Estimated by a model fitted to DFT

formula & symmetry & system & theory & remark & result \\
\hline
corundum (aluminum(III) oxide) & - & Y replacing Al next to Sc replacing Al (Y_Al–Sc_Al) & ML-HSE06 & shallow levels aren't counted & transition level ε(2+/1+) measured from the VBM 0.04 eV \\
3C-SiC & F-43m & Pt on C's site next to S on C's site & estimated HSE06 & - & binding energy for Pt_C^2- + S_C^2+ → (Pt_C-S_C)^0 (energy released on pairing) 1.53 eV \\
monoclinic hafnium(IV) oxide & - & missing Hf atom next to Y replacing Hf (v_Hf–Y_Hf) & surrogate HSE06 & shallow levels aren't counted & transition level ε(0/1-) measured from the VBM 1.11 eV \\
C & Fd-3m & Ge on C's site next to interstitial N & ML-HSE06 & - & binding energy for n-type limit, EF = Ec (energy released on pairing) 0.27 eV \\
zinc-blende GaAs & F-43m & Al on Ga's site next to P on As's site & surrogate HSE06 & - & binding energy for EF = Ev + Eg/2 (energy released on pairing) 0.04 eV \\